Properties predicted by machine learning for real and hypothetical materials (not simulated directly):

We ran ML-r²SCAN+rVV10 on zirconium(0001)/yttrium orthovanadate (110) (zircon type) (remark: this method failed a lab check) and found that its reversible work per unit area to separate the interface into two free surfaces is 2.4 J/m^2.

We ran ML-r²SCAN on C9H11BrN2O3 [P-1] and found that its ion-clamped dielectric constant (r²SCAN) is 2.9.

When CdBi6 [Cmcm] is calculated with ML-r²SCAN+rVV10, the elastic shear modulus is 11 GPa.

We ran ML-r²SCAN+rVV10 and PBEsol+U on Cs2KFe6Te9 [Cmcm] and found that its total (electronic + ionic) dielectric constant is 13.

We ran ML-r²SCAN+U on FeKC4 [I41md] and found that its bulk modulus K is 81 GPa.

We ran ML-r²SCAN on Sb2GeO5 [Cmc21] and found that its ion-clamped dielectric constant (r²SCAN) is 4.3.

We ran ML-r²SCAN on the (103) surface of Ta2TiC3 [Immm] and found that its E_vac − EF is 3.6 eV.

We ran ML-r²SCAN+rVV10 on the zinc(10-10)/1L gallium telluride contact and found that its work per unit area to rigidly separate the interface is 0.3 J/m^2.

When the Ba0.5Sr0.5Ti0.5Ge0.5O3–Ba0.5Sr0.5TiO3 heterointerface (substrate: KTa0.5Sb0.5O3(001)) is calculated with an ML model of a dielectric-dependent hybrid + spin-orbit coupling (remark: this method failed a lab check), the conduction-band offset (Ba0.5Sr0.5TiO3 minus Ba0.5Sr0.5Ti0.5Ge0.5O3) is -1.1 eV.

When TaRuSb [P4/nmm] is calculated with ML-r²SCAN+rVV10, the ωp is 2.4 eV.

We ran ML-r²SCAN+rVV10 with HSE06 band edges on a film of hexagonal dysprosium(0001) on rhombohedral ferric oxide (10-11) (remark: this method failed a lab check; 4f levels left out) and found that its n-type barrier height is 1.0 eV.

We ran ML-r²SCAN on Ba2Ta5SbO17 [Cm] and found that its total (electronic + ionic) dielectric constant is 42.